# Output of a DFT surrogate for known or invented materials (not first-principles results)

Q: What does ML-r2SCAN give for PdWSi [Pnma]?
A: The Drude plasma frequency calculated with r2SCAN is 2.5 eV.

Q: What does ML-r2SCAN give for WIr4Pb [I4/mmm, no. 139]?
A: The intraband plasma frequency is 4.0 eV.

Q: What does ML-r2SCAN give for Bi2OSi [P4/mmm, no. 123]?
A: The intraband plasma frequency is 6.3 eV.

Q: What does ML-r2SCAN give for Ta2WSi6 [P-3m1, no. 164]?
A: The intraband plasma frequency is 3.1 eV.

Q: What does ML-r2SCAN give for LaMgCd [P4/nmm, no. 129]?
A: The intraband plasma frequency is 3.7 eV.

Task: estimate the ML-r2SCAN result for Mn3V3Ni16Ge3 [P4mm].
Answer: intraband plasma frequency 2.2 eV

Q: What does ML-r2SCAN give for Hf2Cu5Ge2Pd12 [Cmmm]?
A: The Drude plasma frequency calculated with r2SCAN is 3.5 eV.

Task: estimate the ML-r2SCAN+rVV10 result for barium tritelluride (BaTe3) [Pmma, no. 51].
Answer: intraband plasma frequency 2.8 eV

Task: estimate the ML-r2SCAN, from the Fermi surface result for Sc3Cu8Ge7W3Au2 [C2/m, no. 12].
Answer: average unscreened plasma frequency 2.4 eV

Q: What does ML-r2SCAN give for SrNiAl [P213, no. 198]?
A: The intraband plasma frequency is 3.4 eV.

Q: What does ML-r2SCAN give for Rh2PdIn3 [P-3m1, no. 164]?
A: The intraband plasma frequency is 5.1 eV.

Q: What does ML-r2SCAN give for NiPt4Fe7 [P-3m1, no. 164]?
A: The intraband plasma frequency is 5.9 eV.

Task: estimate the ML-r2SCAN result for Rh2Cu2Al [P4/mbm, no. 127].
Answer: intraband plasma frequency 4.2 eV

Task: estimate the ML-r2SCAN result for Sr6Co2Pd [P-31m, no. 162].
Answer: intraband plasma frequency 1.8 eV

Q: What does ML-r2SCAN give for Sc15PdGe32 [Cm, no. 8]?
A: The intraband plasma frequency is 2.9 eV.

Task: estimate the ML-r2SCAN result for ScZr5N8 [C2/m].
Answer: intraband plasma frequency 1.9 eV

Task: estimate the ML-r2SCAN result for CoAu4Zn2Si8 [I-4m2, no. 119].
Answer: Drude plasma frequency calculated with r2SCAN 3.8 eV

Task: estimate the ML-r2SCAN result for Sc3MgZn8 [R3m, no. 160].
Answer: intraband plasma frequency 3.8 eV

Q: What does ML-r2SCAN give for BaSr2Au2 [P21/m, no. 11]?
A: The intraband plasma frequency is 2.3 eV.

Task: estimate the ML-r2SCAN result for V7Pd [Fm-3m, no. 225].
Answer: intraband plasma frequency 4.8 eV

Q: What does ML-r2SCAN give for Rb2Cu3RhF12 [R-3m, no. 166]?
A: The intraband plasma frequency is 0.6 eV.

Q: What does ML-r2SCAN give for Ca3Ga2Sn3Ge [R3m, no. 160]?
A: The intraband plasma frequency is 2.8 eV.

Q: What does ML-r2SCAN give for Nb2FePd5 [Amm2]?
A: The intraband plasma frequency is 2.5 eV.

Q: What does ML-r2SCAN give for Ca4Ti4MnAl2Zn2Cr3 [Cmmm, no. 65]?
A: The intraband plasma frequency is 2.2 eV.

Q: What does ML-r2SCAN give for Ca4AgAuN2 [Amm2]?
A: The intraband plasma frequency is 1.5 eV.

Task: estimate the ML-r2SCAN result for Ta3Ga4W2 [Pmma, no. 51].
Answer: intraband plasma frequency 3.2 eV

Task: estimate the ML-r2SCAN result for HfTiCSe [P63mc].
Answer: intraband plasma frequency 2.8 eV

Q: What does ML-r2SCAN give for Sc3Cu12Sn12MoPd [Pm, no. 6]?
A: The intraband plasma frequency is 3.4 eV.

Q: What does ML-r2SCAN give for La3Hf3In3Ga4Pt3Rh3 [R3m, no. 160]?
A: The intraband plasma frequency is 2.3 eV.

Task: estimate the ML-r2SCAN result for Ge4RhIrSn2 [P-6m2, no. 187].
Answer: intraband plasma frequency 5.1 eV

Task: estimate the ML-r2SCAN result for KIr2HgPb5 [I4/mcm, no. 140].
Answer: intraband plasma frequency 2.6 eV

Q: What does ML-r2SCAN give for Ca2CoPt4Ge3 [P-4m2, no. 115]?
A: The intraband plasma frequency is 3.1 eV.